In place of calculations or measurements, all entries below give a machine-learned model's estimate of what the named method would yield. Some random noise has been added.

For the film-substrate work of separation (including relaxation, with the impurity remaining on the surface where it is more stable) of a layer of Pt(111) on a substrate of B-ended ReB2(0001) (rhenium diboride structure) with Si at a coverage of 3/4 ML sandwiched between them (remark: not checked against measurements), ML-r2SCAN yields about 1.8 J/m2.
What does ML-r2SCAN+rVV10 give for the relaxed separation work of W(110) on AlF3(01-12) (rhombohedral trifluoride structure) with a sheet density of 9.7e14 F atoms per cm² where the two meet (remark: this method failed a lab check: a work of adhesion's change between two substrates)? about 1.0 J/m2.
For reference, the ML-r2SCAN+rVV10 relaxed work of separation (cost per unit area of detaching the film, with the impurity on the more favourable face) for an interface holding a sheet density of 1.2e15 H atoms per cm² between Cd(0001) and Ti2N(110) (anti-rutile structure) (remark: this method has passed no lab check, and failed one on pairs that react) is about 1.1 J/m².
When a film of Pd(111) on ZrO2(-111) (baddeleyite structure) with C impurities at 1.3e15 cm⁻² at the interface (remark: this method failed a lab check: a work of adhesion's change between two substrates) is treated with ML-r2SCAN+rVV10, the work of separation (relaxed separated slabs minus the joined interface, per unit area, with the impurity on its preferred side) is 1.3 J/m².
